# Neural-network predictions

At the ML-HSE level, SrCN2 (R-3m) shows a predicted band gap of 4.40 eV.
According to an ML model of a learned potential, amorphous Ta63Sb30Y7 oxynitride with 24% N has a density of 6.09 g/cm³.
According to ML-r2SCAN with hybrid band edges, amorphous Pr0.7N0.3O1.5 on 4H-SiC (remark: a learned potential made the glass; this method failed a lab check; 4f levels left out) has an electron barrier of 0.02 eV.
According to ML-r²SCAN, Ba2VMoO6 (Fm-3m) has a shear modulus of 103 GPa.
According to ML-r2SCAN+rVV10, Y8AsO4S3 (R-3m, No. 166) has a plasma frequency of 3.12 eV.
At the ML-r²SCAN level, the (010) facet of Y2Hg5Sn3 (Cmmm, No. 65) shows a surface energy of 0.39 J/m2.
According to ML-r²SCAN, neutral V_P in Ra10(O2)(PO4)6 (P-3, No. 147) (phosphorus-rich environment) has a defect formation energy of 12.70 eV.
According to ML-r2SCAN+U, Fe and F on each other's sites in AgFe4F14 (P-1, No. 2) (charge: 0) has an energy to exchange two nearby atoms of 3.79 eV.
According to an ML model of a calculation of effective masses (r2SCAN on HSE06's structure, without spin-orbit coupling), Rb2PdTeS (Imm2, No. 44) has a mean hole mass of 1.03 mₑ.
According to ML-HSE, Ra8O(O2)7 (C2/m, No. 12) has a predicted band gap of 3.74 eV.
According to ML-r2SCAN, quasi-harmonic to first order, Fe4Ni3PtCu16 (P4/mmm, No. 123) has a mean linear thermal expansion at 300 K by r2SCAN of 13.3 10⁻⁶/K.
At the ML-r²SCAN level, a largely disordered La3Ru/a-ZrO2 gate stack, interfacial oxygen 4.5 nm⁻² (remark: a learned potential made the glass) shows a unrelaxed work of separation of 4.28 J/m².